Surrogate-model predictions

{"formula": "trigonal TiTe2(0001) on orthorhombic AgCuS(001)", "xc": "surrogate r2SCAN+rVV10", "remark": "this method failed a lab check: work of separation", "W_sep [J/m²]": 0.59}
{"formula": "TiSi2(001) (Fddd) on tetragonal NbP(001)", "xc": "surrogate r2SCAN+rVV10", "W_sep [J/m²]": 4.22}
{"formula": "chalcopyrite AgGaTe2(110) on tetragonal BiOF(001)", "xc": "surrogate r2SCAN+rVV10", "W_sep [J/m²]": 0.34}
{"formula": "trigonal Pr2O2S(0001) on trigonal CaSb2O6(10-11)", "xc": "surrogate r2SCAN+rVV10", "W_sep [J/m²]": 1.62}